Estimated by a model fitted to DFT

YF3, Pt atom at an interstitial site in charge state +2, orthorhombic | ML-estimated r2SCAN | activation energy for migration: 1.96 eV
wurtzite ZnO, -2 state of Se(i) | estimated r2SCAN | rate-limiting migration barrier: 1.22 eV
CaF2, -1 state of the Sb_Ca–V_Ca complex, fluorite-type | ML-predicted r2SCAN | migration enthalpy: 2.12 eV
zincblende zinc(II) sulfide in F-43m, interstitial vanadium diffusion, doubly positive | surrogate r2SCAN meta-GGA | migration barrier: 1.26 eV
Ge in Fd-3m, Fe in interstitial configuration in the +2 charge state, diamond-cubic | surrogate r2SCAN | migration enthalpy: 0.45 eV
Ga2O3, C_O–V_O complex carrying total charge -2, β-phase | estimated r2SCAN | energy barrier for diffusion (excluding formation): 3.57 eV
wurtzite AlN, Mn on interstitial sites [+2] | surrogate r2SCAN | migration energy: 1.97 eV
HfO2 in Pca21, O-site N with an adjacent O vacancy with charge +1, polar orthorhombic | ML-predicted r2SCAN | diffusion barrier: 1.24 eV
tetragonal ZrO2, +3 state of the Sb interstitial | ML-HSE06 | activation energy for migration: 1.88 eV
ZnSe, interstitially diffusing C [+2], zinc-blende | ML-predicted HSE06 | migration barrier: 0.98 eV
Nb, interstitial He, bcc | surrogate r2SCAN | kinetic barrier to long-range diffusion: 0.15 eV
orthorhombic Si2N2O, mobile interstitial Fe in charge state +1 | surrogate r2SCAN | migration energy: 0.46 eV